Machine-learning estimates for materials that may not exist.

Fm-3m CaS(100) on Cmc21 Bi2SiO5(110) by ML-r2SCAN+rVV10 → interfacial dipole shift 0.77 eV
Fm-3m ZrN(100) on Pnma BaCu2S2(001), fit 2 by ML-r2SCAN+rVV10 → interfacial dipole shift -2.22 eV
KSmS2(10-14) deposited on Ge(111), lattice match 2 by ML-r2SCAN+rVV10 → interfacial dipole shift -1.71 eV
Li2CN2(101) deposited on ZnAl2O4(100) by ML-r2SCAN+rVV10 → interfacial dipole shift -2.07 eV
F-43m BeSe(110) on R-3c TeO3(11-20) by ML-r2SCAN+rVV10 → interfacial dipole shift -2.16 eV
Fd-3m Ca2Ta2O7(110) on Fm-3m GeTe(110) by ML-r2SCAN+rVV10 → interfacial dipole shift -1.00 eV
SiO2(101) (P4_12_12) deposited on RbLaS2(0001), lattice match 2 by ML-r2SCAN+rVV10 → interfacial dipole shift 3.75 eV
CrSb(10-11) deposited on ZrSe3(101) by ML-r2SCAN+rVV10 → interfacial dipole shift -1.52 eV
TaN(10-10) (P-62m) deposited on Cu2CdSiSe4(010) by ML-r2SCAN+rVV10 → interfacial dipole shift -0.70 eV
LaSb5O12(10-14) deposited on Lu2Si2O7(010) by ML-r2SCAN+rVV10 → interfacial dipole shift 1.17 eV
Pmmn Cu3Ge(001) on Fd-3m La2Hf2O7(110) by ML-r2SCAN+rVV10 → interfacial dipole shift 1.44 eV
TaS2(0001) deposited on Mg2PN3(100) by ML-r2SCAN+rVV10 → interfacial dipole shift 2.35 eV
Pt(111) deposited on In2S3(001) by ML-r2SCAN+rVV10 → interfacial dipole shift 0.83 eV
I4/mmm Pt2Si(112) on Fddd Sc2Se3(001) by ML-r2SCAN+rVV10 → interfacial dipole shift 0.76 eV
Cu(110) deposited on rhombohedral CuAlO2(01-12) by ML-r2SCAN+rVV10 → interfacial dipole shift 0.61 eV
I41/a BaMoO4(101) on Pnma SrGd2O4(101) by ML-r2SCAN+rVV10 → interfacial dipole shift -0.75 eV
P63/mmc LiO(0001) on Fm-3m CaO(100) by ML-r2SCAN+rVV10 → interfacial dipole shift -0.76 eV
R-3m Ca2Pt3O8(0001) on Fm-3m ZrO2(111) by ML-r2SCAN+rVV10 → interfacial dipole shift -0.23 eV
MgO(100) deposited on InGaN2(100) [wurtzite (11-20)] by ML-r2SCAN+rVV10 → interfacial dipole shift -1.53 eV
SrGeO3(10-1) deposited on hexagonal MoTe2(0001) by ML-r2SCAN+rVV10 → interfacial dipole shift 0.02 eV
TbAs(100) deposited on BeSe(110) by ML-r2SCAN+rVV10 → interfacial dipole shift -0.48 eV
Cmcm Hf3AlN(001) on C2/c Nb2O5(100) by ML-r2SCAN+rVV10 → interfacial dipole shift -1.21 eV
TiN(100) deposited on KO(111) by ML-r2SCAN+rVV10 → interfacial dipole shift 1.28 eV
BaSnF6(11-20) deposited on Sb2Te3(0001) by ML-r2SCAN+rVV10 → interfacial dipole shift 0.14 eV
I4/mmm ZrAl3(001) on Pm-3m BaSnO3(100) by ML-r2SCAN+rVV10 → interfacial dipole shift 0.60 eV
Co2AlSi2(11-20) deposited on BaZrO3(100), lattice match 2 by ML-r2SCAN+rVV10 → interfacial dipole shift 1.92 eV
FeSe2(101) deposited on Rb2O(110) by ML-r2SCAN+rVV10 → interfacial dipole shift 2.66 eV
KMgF3(100) deposited on Cu2ZnSnS4(100), lattice match 2 by ML-r2SCAN+rVV10 → interfacial dipole shift 0.48 eV
Mn5Ge3(0001) deposited on trigonal La2O3(0001) by ML-r2SCAN+rVV10 → interfacial dipole shift 0.88 eV
hexagonal CdS(0001)A deposited on PbTe(100) by ML-r2SCAN+rVV10 → interfacial dipole shift 0.29 eV
MnSb(10-10) deposited on BaSnO3(100), lattice match 3 by ML-r2SCAN+rVV10 → interfacial dipole shift 0.63 eV
RbHoS2(11-20) deposited on Nb2O5(111) by ML-r2SCAN+rVV10 → interfacial dipole shift -0.76 eV